Machine-learning estimates, not calculations

{"formula": "Li2Te(111) covered by Ca(111)", "xc": "estimated r²SCAN+rVV10", "remark": "this method failed a lab check: work of separation", "work of separation [J/m^2]": 0.56}
{"formula": "Ni(100) covered by Co2MnSi(110)", "xc": "estimated r²SCAN+rVV10", "work of separation [J/m^2]": 4.39}
{"formula": "hexagonal BN(0001) covered by InBi(001)", "xc": "estimated r²SCAN+rVV10", "remark": "this method failed a lab check: work of separation", "work of separation [J/m^2]": 0.29}
{"formula": "Pm-3n V3Ge(100) on P6422 TaSi2(10-11)", "xc": "estimated r²SCAN+rVV10", "work of separation [J/m^2]": 3.94}
{"formula": "BaGeO3(001) covered by Ac2O3(0001)", "xc": "estimated r²SCAN+rVV10", "work of separation [J/m^2]": 0.91}
{"formula": "Cmcm VB(010) on Fm-3m Pd(110)", "xc": "estimated r²SCAN+rVV10", "work of separation [J/m^2]": 4.61}
{"formula": "P6/mmm ThNi2(10-11) on F-43m BP(110)", "xc": "estimated r²SCAN+rVV10", "remark": "this method failed a lab check: work of separation", "work of separation [J/m^2]": 2.75}
{"formula": "P6/mmm YSi2(11-20) on P42/mmc PtS(100)", "xc": "estimated r²SCAN+rVV10", "remark": "this method failed a lab check: work of separation", "work of separation [J/m^2]": 2.2}
{"formula": "CaO(100) covered by CoPt(001)", "xc": "estimated r²SCAN+rVV10", "remark": "this method failed a lab check: work of separation", "work of separation [J/m^2]": 1.01}
{"formula": "LaOBr(001) covered by Cu2CdGeTe4(001)", "xc": "estimated r²SCAN+rVV10", "work of separation [J/m^2]": 0.34}
{"formula": "Ru4Si3(001) covered by Nb3Te(100)", "xc": "estimated r²SCAN+rVV10", "work of separation [J/m^2]": 4.32}
{"formula": "Fm-3m InTe(100) on F-43m GaAs(110)", "xc": "estimated r²SCAN+rVV10", "remark": "this method failed a lab check: work of separation", "work of separation [J/m^2]": 0.45}
{"formula": "Ce(111) on top of ZnO(11−20) (wurtzite type)", "xc": "estimated r²SCAN+rVV10", "remark": "this method failed a lab check: a work of adhesion's change between two substrates", "work of separation [J/m^2]": 2.37}
{"formula": "Ce(111) on top of Si-terminated V3Si(111) (A15 type)", "xc": "estimated r²SCAN+rVV10", "remark": "this method has passed no lab check, and failed one on pairs that react", "work of separation [J/m^2]": 3.17}
{"formula": "P42/mmc PtS(100) on F-43m ZnTe(110)", "xc": "estimated r²SCAN+rVV10", "work of separation [J/m^2]": 0.84}
{"formula": "AgLaOS(102) covered by LaRh2(100)", "xc": "estimated r²SCAN+rVV10", "remark": "this method failed a lab check: work of separation", "work of separation [J/m^2]": 1.67}
{"formula": "NaCl(100) covered by SrZnF4(001)", "xc": "estimated r²SCAN+rVV10", "work of separation [J/m^2]": 0.69}
{"formula": "AuZn(100) covered by Mo2N(001)", "xc": "estimated r²SCAN+rVV10", "work of separation [J/m^2]": 2.64}
{"formula": "4H SiC(0001)B on Pn-3m Cu2O(111)", "xc": "estimated r²SCAN+rVV10", "work of separation [J/m^2]": 2.46}
{"formula": "Sn(100) covered by Pd(110)", "xc": "estimated r²SCAN+rVV10", "work of separation [J/m^2]": 3.48}
{"formula": "RhTe(10-10) covered by TaTe4(100)", "xc": "estimated r²SCAN+rVV10", "work of separation [J/m^2]": 0.35}
{"formula": "BiO2(111) covered by MgTe(10-10)", "xc": "estimated r²SCAN+rVV10", "work of separation [J/m^2]": 1.55}
{"formula": "TiB2(0001) covered by TaSi2(0001)", "xc": "estimated r²SCAN+rVV10", "work of separation [J/m^2]": 5.48}
{"formula": "LaRu2(110) covered by MgB2(10-11)", "xc": "estimated r²SCAN+rVV10", "work of separation [J/m^2]": 3.45}